Learned estimates of DFT results for known or invented materials

Compound & Method & Valence offset (film less substrate) [eV] \\
\hline
Fm-3m PbTe(100) deposited on R-3m Bi2Te2Se(0001) & ML-r2SCAN+rVV10 with HSE06 band edges & 0.63 \\
I-43d Bi4Ge3O12(110) deposited on P-42m AgIn5Se8(001) & ML-r2SCAN+rVV10 with HSE06 band edges & -1.56 \\